{"compound": "W3Os–a-HfO2 interface", "method": "ML-r2SCAN", "remark": "a learned potential made the glass; this method failed a lab check", "effective gate work function φm,eff [eV]": 4.0}
{"compound": "InAlAs2(001) covered by La2Ni3", "method": "ML-r2SCAN with HSE06 band edges", "remark": "this method failed a lab check", "electron injection barrier [eV]": 0.1}
{"compound": "InxAl1−xAs (x = 0.375)/AlSb heterojunction, (001) orientation, at the in-plane lattice constant of Zn0.125Cd0.875Te", "method": "ML-HSE06 with spin–orbit coupling", "remark": "this method failed a lab check", "ΔEv (In0.375Al0.625As relative to AlSb) [eV]": -0.2}
{"compound": "Y3Bi on amorphous ZrO2 with 2 O/nm² between them", "method": "ML-r2SCAN", "remark": "a learned potential made the glass", "unrelaxed interfacial separation energy per unit area [J/m2]": 4.2}
{"compound": "Pd3NiMg4(0001) surface", "space_group": "R-3m", "method": "ML-r2SCAN", "E_ads of OH (r2SCAN) [eV]": -1.5}
{"compound": "Be2Na4K2O5", "space_group": "P42/mnm", "system": "substitutional barium on the potassium site", "method": "ML-r2SCAN with HSE06 band edges", "remark": "further charges may be stable", "transition level ε(+/0) measured from the VBM [eV]": 4.0}
{"compound": "Fe3Sn on amorphous ZrO2 with 7 O/nm² between them", "method": "ML-r2SCAN", "remark": "a learned potential made the glass; this method failed a lab check", "effective gate work function φm,eff [eV]": 4.8}
{"compound": "AgMg2AlSe4", "space_group": "Pmn21", "system": "neutral Ag vacancy, Ag-rich", "method": "ML-r2SCAN", "energy of formation [eV]": 1.4}
{"compound": "amorphous zirconium-copper-phosphorus (73 at.% Zr, 6 at.% Cu and 21 at.% P)", "method": "ML-r2SCAN", "remark": "a learned potential made the glass", "formation energy per atom [eV atom⁻¹]": -0.6}
{"compound": "a-Al0.8Nd0.2O1.5/InSb heterojunction", "method": "ML-r2SCAN with hybrid band edges", "remark": "a learned potential made the glass; this method failed a lab check; 4f levels left out", "ΔEc (Al0.8Nd0.2O1.5 relative to InSb) [eV]": 3.4}
{"compound": "Ga2Cd2ZnAlB3O12", "space_group": "P21", "method": "ML-r2SCAN+D4", "estimated energy band gap [eV]": 3.3}
{"compound": "amorphous Si20.7Mg12.3Al5.4O61.7", "method": "ML-r2SCAN", "remark": "a learned potential made the glass", "formation energy per atom [eV atom⁻¹]": -3.0}
{"compound": "Ti3Ra4O10", "space_group": "Fmm2", "system": "substitutional molybdenum on the radium site", "method": "ML-HSE06", "remark": "further charges may be stable", "transition level ε(+/0) measured from the VBM [eV]": 3.4}
{"compound": "Ge(110) covered by HfNi", "method": "ML-r2SCAN", "energy per unit interface area [J/m2]": 0.3}
{"compound": "C20H15Cl2NO", "space_group": "P-1", "method": "ML-r2SCAN+rVV10", "E_form [eV atom⁻¹]": -0.1}
{"compound": "Sr4Ge3O10(112) surface", "space_group": "P21/c", "system": "from the bulk band edges", "method": "ML-HSE06", "ionization energy [eV]": 7.1}
{"compound": "RhSc7La8O24(001) surface", "space_group": "P-1", "method": "ML-r2SCAN", "surface energy γ [J/m2]": 1.3}
{"compound": "MgCuLu", "space_group": "P-62m", "method": "ML-r2SCAN", "electron-phonon resistivity at 300 K [μΩ·cm]": 25}
{"compound": "ZrTe2/1L-α-In2Se3 (tetrahedral In down) contact", "method": "ML-r2SCAN+rVV10", "unrelaxed separation energy per unit area [J/m2]": 0.3}
{"compound": "amorphous Te17.2Nb8.7Ti3.6Al2.9O67.6", "method": "ML-r2SCAN", "remark": "a learned potential made the glass", "DC dielectric constant": 22}
{"compound": "ZrBaSi2O7", "space_group": "P-6m2", "system": "substitutional phosphorus on the silicon site", "method": "ML-r2SCAN with HSE06 band edges", "remark": "further charges may be stable", "transition level ε(+/0) measured from the VBM [eV]": 5.1}
{"compound": "crystalline TiZr on amorphous Al2O3 with 4.5 O/nm² between them", "method": "ML-r2SCAN", "remark": "a learned potential made the glass; this method failed a lab check", "effective gate work function φm,eff [eV]": 3.6}
{"compound": "ErScCo2O6", "space_group": "P1", "method": "ML-r2SCAN", "high-frequency dielectric constant ε∞ (r2SCAN)": 6.8}
{"compound": "La4Rb3CsS8O32", "space_group": "P2/c", "method": "ML-r2SCAN", "ε(0)": 8}